Rough figures, taken from calculations and perturbed at random.

The approximate r2SCAN+rVV10 result for the ideal work of separation of R3m BaTiO3(11-20) on P-4m2 InGaAs2(100) [zincblende (110)] is 0.5 J m⁻².
For Al migration by the vacancy mechanism in Cu (Fm-3m, fcc, on Cu's site, paired with a vacancy of Cu), approximate r2SCAN gives the energy of vacancy formation as 0.90 eV.
Note on I41/amd ScVO4(101) on Fm-3m BaO(100): barrier height for electrons going from BaO to ScVO4 with approximate r2SCAN+rVV10 with HSE06 band edges is -1.7 eV.
For reference, the approximate r2SCAN+rVV10 with HSE06 band edges n-type Schottky barrier for trigonal GeO2 (10-11) contacted by TaAs (001) (remark: this method failed a lab check: a barrier's change between two metals on one substrate) is about 0.50 eV.
The approximate HSE06 + spin-orbit coupling prediction for the barrier height for electrons going from InAs to InP0.625Sb0.375 of the interface of InAs with InPSb (37.5% Sb) grown on InAs(001) is about 0.6 eV.
